Estimates, from a fitted model

Columns: ML-estimated total thermal conductivity [W/(cm K)]; ML-estimated Debye temperature [K]
KAsSe, 0.011, 174
MgZrBi2O6, 0.016, 349
Fe2Si3, 0.11, 704
K3InS3, 0.012, 209
TlLiTe, 0.0063, 130
Hf3Ni3Sb1.2O2.8, 0.068, 299
Re3Se4F, 0.014, 179
monoclinic PrSc3La4O12 [C2/c, #15], 0.024, 476
Co2Si6Sn2Ir15, 0.066, 276
KNa2F3, 0.060, 422
Yb2Ho2Er2Si6O21, 0.040, 482
Sr3Zn3Cd6Sb8, 0.012, 190
tetragonal TmSbS2O [P4/nmm, #129], 0.021, 246
YSbS2O [P4/nmm], 0.022, 268
Yb2Mg2ZnTe2S4, 0.015, 233
KY5Se8, 0.017, 228
InSb3Se2O13, 0.026, 305
cubic Ba0.9Cu0.1F2 [Fm-3m, #225], 0.021, 279
Cs2AlAs2, 0.009, 142
Fe2Ge, 0.09, 362
Lu0.98In0.02Br3, 0.013, 138
FeTe3, 0.018, 246
rhombohedral Tl2MgSe4 [R-3m, #166], 0.0063, 155
Sr4YbB3O10, 0.026, 411
Ca0.7Mg0.3MnO3, 0.027, 633
Na10Fe5BO14, 0.029, 416
Ca2.95Al2Fe0.05H0.28Si3O12, 0.060, 813
Zr3As4Pd3, 0.031, 298
Sr2MnP2, 0.023, 296
CrBiSeO, 0.054, 199
TmMgBi [F-43m], 0.025, 212
ZnSnSb0.16P1.84, 0.043, 344